At the ML-r2SCAN level, Sr3Y4Sc2Si6 in P21/m shows an imaginary dielectric function ε$_2$ (interband only) at 1 eV of 16.6. At the ML-r2SCAN level, Y2PdPt3Zn4 in P-4m2 shows an imaginary dielectric function ε$_2$ (interband only) at 1 eV of 39.8. According to ML-r2SCAN, ScRh2Si in Pmmn has an imaginary dielectric function ε$_2$ (interband only) at 1 eV of 23.2. At the ML-r2SCAN level, MnCoAs$_6$ in C2/m, #12 shows an imaginary dielectric function ε$_2$ (interband only) at 1 eV of 13.5. According to ML-r2SCAN, Co$_2$MgGa$_4$ in I4/mmm, #139 has an imaginary dielectric function ε$_2$ (interband only) at 1 eV of 31.0. According to ML-r2SCAN, PtNiZn$_2$ in Pmmm, #47 has an imaginary dielectric function ε$_2$ (interband only) at 1 eV of 19.9. At the ML-r2SCAN level, Y2Pt3CuGe4 in I4/mcm shows an imaginary dielectric function ε$_2$ (interband only) at 1 eV of 28.1. At the ML-r2SCAN level, Ca4Y3Al6Au2 in Cmmm shows an imaginary dielectric function ε$_2$ (interband only) at 1 eV of 33.0. At the ML-r2SCAN level, IrAlSi in Pmn2$_1$, #31 shows an imaginary dielectric function ε$_2$ (interband only) at 1 eV of 11.8. According to ML-r2SCAN, AlGeSbTeAu$_6$ in R$\bar{3}$m, #166 has an imaginary dielectric function ε$_2$ (interband only) at 1 eV of 45.4. According to ML-r2SCAN+rVV10, TaNi$_2$Se$_3$ in P2$_1$/m, #11 has an imaginary dielectric function ε$_2$ (interband only) at 1 eV of 9.3. According to ML-r2SCAN, Ni$_4$PtZn in Pmmm, #47 has an imaginary dielectric function ε$_2$ (interband only) at 1 eV of 44.7. According to ML-r2SCAN, Zn$_4$InCo$_4$Ni$_2$Pd$_2$ in P1, #1 has an imaginary dielectric function ε$_2$ (interband only) at 1 eV of 36.0. According to ML-r2SCAN, In8PtGa2 in C2/m has an imaginary dielectric function ε$_2$ (interband only) at 1 eV of 71. According to ML-r2SCAN, VRu2Cu6 in Pm-3 has an imaginary dielectric function ε$_2$ (interband only) at 1 eV of 54.2. According to ML-r2SCAN, Zn$_2$Ni$_5$Sn$_4$Te$_4$Rh in Cm, #8 has an imaginary dielectric function ε$_2$ (interband only) at 1 eV of 24.4. At the ML-r2SCAN level, VCrPd in P4/nmm, #129 shows an imaginary dielectric function ε$_2$ (interband only) at 1 eV of 42.8. At the ML-r2SCAN level, Al$_2$Cu$_9$Ag$_3$Pd$_2$ in P4/nmm, #129 shows an imaginary dielectric function ε$_2$ (interband only) at 1 eV of 30.4. According to ML-r2SCAN, Be$_2$Al$_4$Ga$_{15}$ in I4/mmm, #139 has an imaginary dielectric function ε$_2$ (interband only) at 1 eV of 102. According to ML-r2SCAN, HfCuGa$_5$ in P4/mmm, #123 has an imaginary dielectric function ε$_2$ (interband only) at 1 eV of 48.1. At the ML-r2SCAN+rVV10 level, BaZr4Te8 in R-3m shows an imaginary dielectric function ε$_2$ (interband only) at 1 eV of 3.43. At the ML-r2SCAN level, CaIrAlSn in Cmc2$_1$, #36 shows an imaginary dielectric function ε$_2$ (interband only) at 1 eV of 25.9. At the ML-r2SCAN+rVV10 level, Ag$_2$Se$_2$S in C2/m, #12 shows an imaginary dielectric function ε$_2$ (interband only) at 1 eV of 9.2. According to ML-r2SCAN, Sc$_6$Ga$_{13}$Pd$_5$ in Cm, #8 has an imaginary dielectric function ε$_2$ (interband only) at 1 eV of 39.5. At the ML-r2SCAN level, Zr3Ni4 in R-3 shows an imaginary dielectric function ε$_2$ (interband only) at 1 eV of 42.7. According to ML-r2SCAN, NbPd$_5$Ir$_2$ in I4/mmm, #139 has an imaginary dielectric function ε$_2$ (interband only) at 1 eV of 66. At the ML-r2SCAN level, Ni$_2$Pd$_3$ in P$\bar{1}$, #2 shows an imaginary dielectric function ε$_2$ (interband only) at 1 eV of 47.7. According to ML-r2SCAN, Sc$_2$VGaN in P4/mmm, #123 has an imaginary dielectric function ε$_2$ (interband only) at 1 eV of 19.0. According to ML-r2SCAN, Rh$_3$B in P6$_3$22, #182 has an imaginary dielectric function ε$_2$ (interband only) at 1 eV of 61. According to ML-r2SCAN+rVV10, ThGa2 in P3m1 has an imaginary dielectric function ε$_2$ (interband only) at 1 eV of 36.5. At the ML-r2SCAN level, Pd$_{14}$AlSn in P4/mmm, #123 shows an imaginary dielectric function ε$_2$ (interband only) at 1 eV of 43.6. At the ML-r2SCAN level, Sr$_2$Mn$_4$ZnTl$_3$ in P$\bar{4}$m2, #115 shows an imaginary dielectric function ε$_2$ (interband only) at 1 eV of 26.7.